Ba0.5Ca0.5Zr0.25Sn0.75O3/NaSbO3 heterostructure, coherently strained to (001)-oriented LaAl0.75Lu0.25O3 by an ML model of a dielectric-dependent hybrid with spin–orbit coupling (remark: this method failed a lab check) -> conduction band offset E_c(second layer) − E_c(first layer) -2.28 eV
tetragonal CeUSbN2 (space group I4mm, tetragonal), paired U-on-Sb and Sb-on-U antisites, charge: 0 by ML-r2SCAN -> ΔE for site exchange of a nearby atom pair 5.85 eV
tetragonal SrRuIrSi2 (space group I-4m2, tetragonal) by ML-r2SCAN -> predicted energy gap 0.00 eV
melt-quenched amorphous Sb15Ge8Te61S16 by an ML model of a learned potential -> density ρ 5.31 g/cm3